Estimates for ideal, clean interfaces

Cmc21 Ag2GeS3(100) on P21/c NdPO4(001) was studied in ML-predicted r²SCAN+rVV10, where its W_sep equals 0.38 J/m2.
HgIn(01-12) (R-3m) grown on Li2CN2(101) (I4/mmm) was studied in ML-predicted r²SCAN+rVV10 (remark: this method failed a lab check: work of separation), where its W_sep equals 0.4 J/m2.
Within ML-predicted r²SCAN+rVV10, Al(100) (Fm-3m) grown on NdCd(110) (Pm-3m) is found to have a W_sep of 1.89 J/m2.
Within ML-predicted r²SCAN+rVV10, LuIr2(110) (Fd-3m) grown on Ca2Ge(011) (Pnma) (remark: this method failed a lab check: work of separation) is found to have a W_sep of 2.69 J/m2.
NbN(10-10) (P-6m2) grown on CuNbO3(021) (C2/m) was studied in ML-predicted r²SCAN+rVV10 (remark: this method failed a lab check: work of separation), where its W_sep equals 1.15 J/m2.
Nb5Se4(110) (I4/m) grown on Y2Ge2O7(001) (P4_32_12) was studied in ML-predicted r²SCAN+rVV10 (remark: this method failed a lab check: work of separation), where its W_sep equals 0.92 J/m2.
Within ML-predicted r²SCAN+rVV10, Fm-3m CoSi2(110) on Pm-3m HoTl(110) is found to have a W_sep of 2.93 J/m2.
Sb2Te(0001) (P-3m1) grown on YbSi2(10-11) (P6/mmm) was studied in ML-predicted r²SCAN+rVV10, where its W_sep equals 0.68 J/m2.
Within ML-predicted r²SCAN+rVV10, Cd(10-11) (P6_3/mmc) grown on La2O2Te(103) (I4/mmm) (remark: this method failed a lab check: work of separation) is found to have a W_sep of 0.7 J/m2.
Within ML-predicted r²SCAN+rVV10, the α-cristobalite-type SiO2(101)–CuZn(110) interface (remark: this method failed a lab check: a work of adhesion's change between two substrates) is found to have a W_sep of 0.29 J/m2.
Within ML-predicted r²SCAN+rVV10, P63/mmc Ti(0001) on R-3m Ba2PCl(0001) (remark: this method failed a lab check: work of separation) is found to have a W_sep of 1.07 J/m2.
Pt3Si(110) (C2/m) grown on MgO2H2(0001) (P-3m1) was studied in ML-predicted r²SCAN+rVV10 (remark: this method failed a lab check: work of separation), where its W_sep equals 0.5 J/m2.
Pt2Te3(0001) (R-3m) grown on GaAs(111)B (F-43m) was studied in ML-predicted r²SCAN+rVV10 (remark: this method failed a lab check: work of separation), where its W_sep equals 0.44 J/m2.
Pd2B(101) (Pnnm) grown on BN(110) (F-43m) was studied in ML-predicted r²SCAN+rVV10 (remark: this method failed a lab check: work of separation), where its W_sep equals 1.04 J/m2.
Yb3Si5(10-11) (P-62m) grown on ScB2(0001) (P6/mmm) was studied in ML-predicted r²SCAN+rVV10, where its W_sep equals 3.16 J/m2.
InPO4(011) (Cmcm) grown on NaAlF4(010) (Cmcm) was studied in ML-predicted r²SCAN+rVV10, where its W_sep equals 0.38 J/m2.
Within ML-predicted r²SCAN+rVV10, Pnnm RuSb2(101) on F-43m CdTe(110) is found to have a W_sep of 0.87 J/m2.
the Al-terminated LiAlO2(101)–Sr(111) interface was studied in ML-predicted r²SCAN+rVV10 (remark: this method failed a lab check: a work of adhesion's change between two substrates), where its W_sep equals 1.65 J/m2.
Fm-3m SrS(100) on I-42d CuInTe2(001) was studied in ML-predicted r²SCAN+rVV10, where its W_sep equals 0.38 J/m2.
CuAu(001) (P4/mmm) grown on Zn2SnO4(010) (Imma) [spinel (110)] was studied in ML-predicted r²SCAN+rVV10 (remark: this method failed a lab check: work of separation), where its W_sep equals 2.47 J/m2.
Cmcm CaTi2O4(021) on Pm-3m LaZn(110) was studied in ML-predicted r²SCAN+rVV10, where its W_sep equals 2.73 J/m2.
Fe2B(101) (I4/mcm) grown on HoHg(111) (Pm-3m) was studied in ML-predicted r²SCAN+rVV10, where its W_sep equals 2.93 J/m2.
ZnTe(111)B (F-43m) grown on BaMg2P2(0001) (P-3m1) was studied in ML-predicted r²SCAN+rVV10, where its W_sep equals 0.88 J/m2.
Within ML-predicted r²SCAN+rVV10, NdAlO3(10-11) (R-3c) grown on NaI(100) (Fm-3m) is found to have a W_sep of 0.42 J/m2.